Calculated results with some random noise added

[approximate HSE] ferroelectric orthorhombic HfO2, complex formed by a Sr dopant on a Hf site and a Mg dopant on a Hf site (remark: the host may rearrange around Mg_Hf–Sr_Hf(0); the host may rearrange around Mg_Hf(0)): binding energy Eb (Mg_{Hf}⁰ + Sr_{Hf}⁰ ⇌ (Mg_{Hf}–Sr_{Hf})⁰, energy released on pairing) = 1.7 eV
[approximate HSE] 4H-SiC, complex formed by the Si vacancy and a F dopant on a C site: (1−/2−) defect level above the top of the valence band = 3.27 eV
[approximate HSE] monoclinic ZrO2 (P2_1/c, no. 14), complex formed by a C dopant on an O site and a C dopant on an O site (remark: C_O–C_O(+8) has rearranged away from the named sites; C_O–C_O(+8) may not be converged; C_O(+6) may not be converged; a level of C_O–C_O may be missing): binding energy Eb (Fermi level at the host's own trapped hole's level, energy released on pairing) = -10.24 eV